ML estimates for known or invented materials.

[ML-r²SCAN+rVV10 with HSE06 band edges] NiSi2 (111)/1L HfS2 contact (remark: this method failed a lab check): n-type Schottky barrier = 0.35 eV
[ML-r²SCAN+rVV10 with HSE06 band edges] Ti3C2Cl2/1L h-BN contact (remark: this method failed a lab check): n-type Schottky barrier = 3.57 eV
[ML-r²SCAN+rVV10 with HSE06 band edges] Ni (100)/1L phosphorene contact (remark: this method failed a lab check): n-type Schottky barrier = 0.52 eV
[ML-r²SCAN+rVV10 with HSE06 band edges] monolayer PtTe2 on PdBi2 (remark: this method failed a lab check): n-type Schottky barrier = 0.54 eV
[ML-r²SCAN+rVV10 with HSE06 band edges] Fe (110)/1L SnS2 contact (remark: this method failed a lab check): n-type Schottky barrier = 0.78 eV
[ML-r²SCAN+rVV10 with HSE06 band edges] Sb (0001)/1L PdS2 contact (remark: this method failed a lab check): n-type Schottky barrier = 0.47 eV
[ML-r²SCAN+rVV10 with HSE06 band edges] Ru (10-11)/1L WSSe (S side down) contact (remark: this method failed a lab check): n-type Schottky barrier = 0.74 eV
[ML-r²SCAN+rVV10 with HSE06 band edges] PtTe/1L ZrSe2 contact (remark: this method failed a lab check): n-type Schottky barrier = 0.24 eV